crystal; space group; method; result
orthorhombic ScTaGe2; Pnma; ML-r2SCAN meta-GGA; stiffness coefficient c13 79 GPa
Mg2B; R-3m; ML-r2SCAN meta-GGA; lowest bulk plasmon energy 9.1 eV